formula  space group  method  Drude plasma frequency [eV]
TaTiMnInCuS₇  Cmcm, no. 63  ML-r2SCAN+rVV10  0.96
HfNi₆Mo₆ intermetallic  Immm, no. 71  ML-r²SCAN  3.12
MgZn10Ga2  Fmmm  ML-r²SCAN  6.71
TiVIn intermetallic  Immm, no. 71  ML-r²SCAN  2.01